# Values estimated by a neural network (not first-principles results)

Compound; Space group; Theory; Intrinsic resistivity at 300 K [μΩ cm]
orthorhombic CuSe₂; Pnnm; ML-r2SCAN; 30
orthorhombic OsMo₃Te₄; Amm2; ML-r2SCAN; 188
trigonal Mo₂C; P-31m; ML-r2SCAN; 49
tetragonal Cu₇Se₄; I4₁; ML-PBEsol; 71
monoclinic Zr₂₄CaNa₉N₃₆; Pm; ML-r2SCAN; 97
AlWC2; R-3m; ML-r2SCAN; 49
monoclinic Bi₃Ti₂Sc₁₂HfSe₁₆; P2₁/m; ML-r2SCAN; 105
hexagonal GaSc₄C₃; P6₃/mmc; ML-r2SCAN; 30
cubic ScGe₃; Pm-3m; ML-r2SCAN; 21
TiTe2; P6222; ML-r2SCAN; 106
orthorhombic Ag₄CaP₂; Imm2; ML-PBEsol; 41
RhPtZn2; Fm-3m; ML-PBEsol + spin-orbit coupling; 3.4
monoclinic VHfTe₄; C2/m; ML-r2SCAN; 104
tetragonal Al₄Pt₅Pd₄; I4/m; ML-r2SCAN; 16
rhombohedral HoTiN₂; R-3m; ML-PBEsol + spin-orbit coupling; 19
trigonal Ga₃Be₃Sc₄Mg₅La₂; P3; ML-r2SCAN; 78
trigonal ZnMn₃B₅; P-3m1; ML-r2SCAN; 36
tetragonal WTiC₂; I4₁/amd; ML-r2SCAN; 32
rhombohedral Au₂Ta₄C₃; R3m; ML-PBEsol; 29
trigonal NiSiSb₂; P-3m1; ML-r2SCAN; 17
tetragonal Ag₂PbGe₂; I4/mmm; ML-r2SCAN; 21
orthorhombic Ga₂NiYLa; Cmcm; ML-r2SCAN; 85
cubic Y₃PB; Pm-3m; ML-r2SCAN; 66
monoclinic AlErGe; C2/c; ML-r2SCAN; 22